Formula & Space group & Theory & Plasma energy [eV] \\
\hline
AgSn₂Sb & P4/mmm, no. 123 & ML-r²SCAN+rVV10 & 8.20 \\
Pd₄Au₃Ga₂ & P3̄m1, no. 164 & ML-DFT-r2SCAN & 5.83 \\